Surrogate-model predictions

{"compound": "R-3m NaYS2(0001) on I-42d CuInSe2(101)", "method": "ML-estimated r2SCAN+rVV10", "work of separation (WoS) [J m⁻²]": 0.36}